# Learned estimates of DFT results for real and hypothetical materials (not first-principles results)

compound & functional & work of adhesion W$_{adh}$ for rigid separation [J/m2] \\
\hline
single-layer WS$_{2}$ in contact with Nb$_{2}$CS$_{2}$ & ML-r²SCAN+rVV10 & 0.33 \\